Estimates, from a fitted model

Columns: ML-estimated band gap [eV]; ML-estimated Hill shear modulus [gigapascals]; ML-estimated total thermal conductivity [W/(m K)]; ML-estimated highest phonon frequency [cm⁻¹]
BiFe4O6(OH)3 = 2.0 49.6 3.48 1600
Ho4Ti0.95Te0.05Se4O4 (C2/m) = 0.28 38.8 1.56 570
Zn0.57Sn1.43N2 = 1.4 76 12.8 670
Mg0.95Ba0.05F2 = 11.7 46.9 8.3 550
AgK2SbSe3 = 1.7 8.9 0.485 230
B1.97N0.03Se3 = 2.2 12.9 5.8 1000
InZn2CeTe5 (Cmc21) = 1.3 17.3 0.88 200
Tl2ReSO4 = 2.6 10.7 1.27 990
Ga2Ca3N4 = 2.9 69 4.69 690
NaCl0.9I0.1 = 7.4 13.1 2.81 190
Ga0.6Sb1.4Se0.006 = 0.49 28.4 2.70 210
Fe2GeSe4 = 0.58 21.1 2.11 300
ZnLa2SrO5 = 4.7 60 1.93 630
Tl0.99Rb0.01InP2Se6 (P-1) = 1.9 11.6 0.81 480
SrSiHgSe4 = 2.6 17.7 0.56 440
MoS0.3Se1.7 = 1.6 34.4 21.5 410
HgDyCsSe3 = 2.5 15.8 0.58 220
Te0.22GaSe0.78 = 1.8 18.2 7.6 300
CsAl0.75Ga0.25Se3 = 2.2 8.7 0.54 420
Cs2SiAgSe4 = 2.2 7.4 0.415 470
Li2In2Si0.6Zr0.4S6 = 3.2 18.9 1.53 530
W2SnO8 = 4.0 29.9 4.47 1100
Sr2Zn0.9Mn0.1MoO6 = 2.1 53 2.42 820
Zn0.7Ba0.3Se = 2.7 24.2 1.15 240
CaCu0.2Ag0.8Sb = 0.66 30.2 1.48 210
Ba3Pr2P4Se16 = 2.2 14.8 0.69 430
SnSrAg2S4 = 1.6 15.8 0.63 350
Sc(InS2)3 = 1.6 26.7 1.52 360
K2.1Rb0.9AgSn3Se8 (P4/nbm) = 1.8 10.1 0.483 260
CuCaBF7 = 4.6 21.7 1.89 1100
BaYb0.02La1.98ZnS5 = 2.8 32.9 0.93 360
Cs1.95Rb0.05PdI6 = 1.1 5.2 0.57 200